A fitted model's guesses for real and hypothetical materials:

We ran ML-r2SCAN+rVV10 on SnBa₂S₄ (Ama2) and found that its lattice vibrational free energy at 50 K is 30 meV per atom.
When Zn₅Sn₆ (C2/m) is calculated with ML-DFT-r2SCAN, the cohesive energy of the solid is 2.3 eV per atom.
We ran ML-DFT-r2SCAN on Au₃Cu₆V₄Ta₂S₁₈ (P2₁/m) and found that its T_MF is 312 K.
When Ir3PtCu2P3 (Amm2) is calculated with ML-DFT-r2SCAN, the free-carrier plasma energy without interband screening is 3.3 eV.
We ran ML-r2SCAN+U on Ba₂GeUO₆ (Fm3̄m) (at 300 K) and found that its frequency at which the normalised accumulated lattice thermal conductivity reaches 50% is 79 1/cm.
We ran ML-r2SCAN+rVV10 on Mg2Al2S5 (P-3m1) and found that its effective mass of electrons in the (001) plane is 0.4 m_0.
When TaCaKS₄ (P2₁/m) is calculated with ML-DFT-r2SCAN, the binding energy E_pol of a hole polaron is 100 meV.
We ran ML-DFT-r2SCAN on InCo₄La₈ (C2/m) and found that its lowest free-carrier plasma energy is 1.7 eV.
When Ni₅In₂Al₃Zr₅ (P2₁/c) is calculated with ML-DFT-r2SCAN, the heat of formation with spin-orbit effects included is -0.6 eV per atom.
We ran ML-r2SCAN+rVV10 with HSE06 band edges on rhombohedral KErTe₂(112̄0) on top of rhombohedral NiBr₂(0001) (remark: 4f levels left out) and found that its conduction band offset (KErTe₂ relative to NiBr₂) is 0.7 eV.
When Li₂TeF₆ (P2₁/c) is calculated with ML-r2SCAN+rVV10, the cohesive energy of the solid is 3.8 eV per atom.
We ran ML-DFT-r2SCAN on Sr₆Ge₂Pt₉ (P3m1) and found that its DOS at the Fermi level is 0.39 per eV per atom.
We ran ML-DFT-r2SCAN on W₃U₂Si₄ (P2₁/c) and found that its real part of the dielectric function at 633 nm is 2.
When Pt₉Pd₂Cu₉Co₇La₆ (C2/m) is calculated with ML-DFT-r2SCAN, the interband part of Im ε(ω) at a photon energy of 1 eV is 40.
We ran ML-DFT-r2SCAN on CrSc₆Rh₂ (Fm3̄m) and found that its Young's modulus (Y) is 56 GPa.
When Cd₃Ca₃Sr₆Sb₃P₅ (P2₁/m) (at 300 K) is calculated with ML-r2SCAN+rVV10, the polycrystalline lattice thermal conductivity (100 nm grain size) is 1.1 W/(m·K).
When C₂₂H₁₃BrO₃ (P1̄) is calculated with ML-r2SCAN+rVV10, the elastic stiffness C66 is 7 GPa.
When Al₄Sb₃P (I4̄2m) (at 300 K) is calculated with ML-r2SCAN+rVV10, the frequency at which the normalised accumulated lattice thermal conductivity reaches 90% is 95 1/cm.
We ran ML-r2SCAN+rVV10 on BiTe₄Mo₄PdO₆ (I4/m) and found that its crystal density is 7.7 g/cm^3.
We ran ML-r2SCAN+rVV10 on CuAsS (I4̄) and found that its crystal density is 4.9 g/cm^3.
When Nd3TaFe2CuO11 (I-42m) is calculated with ML-DFT-r2SCAN, the crystal density is 7.2 g/cm^3.
We ran ML-DFT-r2SCAN on Al₂Rh₃Sn (P2₁) and found that its crystal density is 9.0 g/cm^3.
When Cu₃Rb₄Si (Amm2) is calculated with ML-DFT-r2SCAN, the Young's modulus (Y) is 17 GPa.
We ran ML-r2SCAN+rVV10 shifted to the HSE06 gap on Zn₄SrBaCs₄Se₈ (P1̄) and found that its theoretical maximum power conversion efficiency of a 0.5 μm thick solar cell from direct absorption is 3 %.